ML-r2SCAN with HSE06's shift gives non-crystalline In32.2Hf8.1B2.1O37.4N20.2 (remark: a learned potential made the glass; this method failed a lab check) a predicted optical band gap Eg from the Tauc plot of 2.14 eV.
ML-r2SCAN+rVV10 with HSE06 band edges predicts that the Pt3Sn(111)/Ta2O5(111) interface has a ΦBn of 1.54 eV.